Surrogate-model predictions

When Mo migration by the interstitial mechanism in HfSiO4 [I41/amd] (zircon-type, charge +1) is calculated with ML-estimated DFT-HSE06, the migration barrier is 1.05 eV.
We ran estimated DFT-r2SCAN on interstitial S (Sᵢ) diffusion in cubic O3 Y2 [Ia3̄, #206] (bixbyite, q=0) and found that its migration barrier is 1.32 eV.
When Si migration by the interstitial mechanism in Ge [Fd-3m] (diamond-cubic, charge 0) is calculated with ML-predicted DFT-HSE06, the migration barrier is 0.68 eV.
We ran surrogate DFT-HSE06 on the C_O-Sn_Si associate in tetragonal O4 Si1 Zr1 [I4₁/amd, #141] (remark: shallow levels aren't counted) and found that its (+6/+4) level relative to the valence band maximum is 1.15 eV.
When the C_O-Te_O associate in rutile SnO₂ [P4₂/mnm, #136] is calculated with ML-estimated DFT-HSE06, the association energy for C_O× + Te_O× → (C_O-Te_O)× (energy cost of separating the pair) is 1.58 eV.
When Al on Ge's site next to interstitial Ni in zinc-blende SiGe [F-43m] (an ordered alloy) is calculated with surrogate DFT-HSE06 (remark: shallow levels aren't counted), the (+1/0) level relative to the valence band maximum is 0.1 eV.
We ran estimated DFT-HSE06 on the In_C-Oᵢ associate in cubic C [Fd3̄m, #227] and found that its association energy for neutral pair from neutral constituents (energy cost of separating the pair) is 1.83 eV.
When the Sc_Ga-Fᵢ associate in ZB GaAs is calculated with ML-DFT-HSE06 (remark: shallow levels aren't counted), the (+1/-1) level relative to the valence band maximum is 0.2 eV.
When diffusion of the Mo_Ga-V_Ga complex in hexagonal Ga1 N1 [P6₃mc, #186] (wurtzite, q=-3) is calculated with ML-estimated DFT-HSE06, the migration barrier is 2.6 eV.
We ran ML-estimated DFT-HSE06 on the Se_P-Liᵢ associate in cubic GaP and found that its association energy for neutral pair from neutral constituents (energy cost of separating the pair) is -0.15 eV.
We ran ML-DFT-HSE06 on the Hf_Si-Ti_Si associate in 4H-SiC and found that its association energy for neutral pair from neutral constituents (energy cost of separating the pair) is 0.09 eV.
When diffusion of the S_Ir-V_Ir complex in cubic Ir [Fm3̄m, #225] (fcc) is calculated with ML-DFT-r2SCAN, the migration barrier is 1.68 eV.
When the F_O-Sn_Al associate in α-Al₂O₃ is calculated with estimated DFT-HSE06, the association energy for F_O• + Sn_Al• → (F_O-Sn_Al)•• (energy cost of separating the pair) is -0.59 eV.
We ran ML-DFT-HSE06 on the S_O-Fᵢ associate in wurtzite ZnO and found that its association energy for S_O•• + Fᵢ• → (S_O-Fᵢ)••• (energy cost of separating the pair) is 2.16 eV.
We ran estimated DFT-HSE06 on a vacancy of Ga next to interstitial Ni in beta-Ga2O3 [C2/m] and found that its association energy for V_Ga′′ + Niᵢ•• → (V_Ga-Niᵢ)× (energy cost of separating the pair) is 3.95 eV.
We ran ML-estimated DFT-HSE06 on the W_Al-Coᵢ associate in w-AlN and found that its association energy for W_Al× + Coᵢ• → (W_Al-Coᵢ)• (energy cost of separating the pair) is 0.82 eV.